Machine-learning estimates, not calculations

Task: estimate the ML-estimated r²SCAN+rVV10 result for cubic ErSb(100) with a tetragonal Ta2B(211) overlayer.
Answer: ideal work of separation 2.39 J m-2

Task: estimate the ML-estimated r²SCAN+rVV10 result for P-62m TaN(10-11) on I41/a CaZnF4(001) (remark: this method failed a lab check: work of separation).
Answer: ideal work of separation 1.5 J m-2

Task: estimate the ML-estimated r²SCAN+rVV10 result for R-3m Sb(01-15) on Fm-3m BaF2(111) (remark: this method failed a lab check: work of separation).
Answer: ideal work of separation 0.21 J m-2

Q: What does ML-estimated r²SCAN+rVV10 give for monoclinic Co2Al9(001) with a rhombohedral Ni3Se2(10-11) overlayer?
A: The ideal work of separation is 1.99 J m-2.

Task: estimate the ML-estimated r²SCAN+rVV10 result for monoclinic LaNbO4(22-1) with a tetragonal NbAs(103) overlayer (remark: this method failed a lab check: work of separation).
Answer: ideal work of separation 1.24 J m-2

Q: What does ML-estimated r²SCAN+rVV10 give for Ir(111) on TiO2-ended SrTiO3(001) (cubic perovskite structure) (remark: this method failed a lab check: a work of adhesion's change between two substrates)?
A: The ideal work of separation is 1.5 J m-2.

Task: estimate the ML-estimated r²SCAN+rVV10 result for cubic AlP(110) with a trigonal Ti2O(01-11) overlayer (remark: this method failed a lab check: work of separation).
Answer: ideal work of separation 1.93 J m-2

Q: What does ML-estimated r²SCAN+rVV10 give for orthorhombic ScGe2(010) with a cubic TiTc(111) overlayer?
A: The ideal work of separation is 4.28 J m-2.

Q: What does ML-estimated r²SCAN+rVV10 give for orthorhombic Ag2SiO3(010) with a cubic Nb(110) overlayer (remark: this method failed a lab check: work of separation)?
A: The ideal work of separation is 3.36 J m-2.

Q: What does ML-estimated r²SCAN+rVV10 give for Pnnm FeSe2(001) on R-3m Ba3P2O8(0001)?
A: The ideal work of separation is 0.42 J m-2.

Task: estimate the ML-estimated r²SCAN+rVV10 result for cubic Nb(110) with a hexagonal Sr(10-11) overlayer.
Answer: ideal work of separation 1.67 J m-2

Q: What does ML-estimated r²SCAN+rVV10 give for orthorhombic Nb2B3(010) with a tetragonal Pa(101) overlayer?
A: The ideal work of separation is 4.42 J m-2.

Task: estimate the ML-estimated r²SCAN+rVV10 result for hexagonal Pd2Si(10-10) with a cubic HgPo(110) overlayer.
Answer: ideal work of separation 1.9 J m-2

Task: estimate the ML-estimated r²SCAN+rVV10 result for orthorhombic SrH2(001) with an orthorhombic CuSbS2(001) overlayer.
Answer: ideal work of separation 1.12 J m-2

Task: estimate the ML-estimated r²SCAN+rVV10 result for P-3m1 Co2AlSi2(11-20) on Fm-3m SrSe(100) (remark: this method failed a lab check: work of separation).
Answer: ideal work of separation 0.79 J m-2

Q: What does ML-estimated r²SCAN+rVV10 give for orthorhombic Pt2Ge3(001) with a cubic Ir2P(111) overlayer?
A: The ideal work of separation is 2.75 J m-2.